Machine-learning estimates, not calculations

{"formula": "P-31c Ti6O(0001) on P42/mnm CoGa3(111)", "xc": "surrogate r²SCAN+rVV10", "ideal work of separation [J/m^2]": 3.77}
{"formula": "hexagonal MoC(10-10)/hexagonal CuScO2(11-20)", "xc": "surrogate r²SCAN+rVV10", "remark": "this method failed a lab check: work of separation", "ideal work of separation [J/m^2]": 1.51}